# Values estimated by a neural network (not calculations)

Within ML-r2SCAN meta-GGA, orthorhombic NaCuHfS₃ (space group Cmcm) is found to have a modulus of rigidity of 26.6 GPa.

monoclinic Rb₄Na₅Li₁₅Sb₈ (space group Cm) was studied in ML-r²SCAN+rVV10, where its estimated bandgap energy equals 1.15 eV.

The (01-18) surface of AlCdAs2Rh5 (space group R-3m) was studied in ML-DFT-LDA, where its electron work function equals 4.95 eV.

orthorhombic Zr₃AuGa₂ (space group Pmm2) was studied in ML-r2SCAN meta-GGA, where its plasma frequency equals 3.50 eV.